Crystal, Space group, Method, Formation energy from the elements [eV per atom]
ScCo3B2, No. 191, ML-r²SCAN, -0.43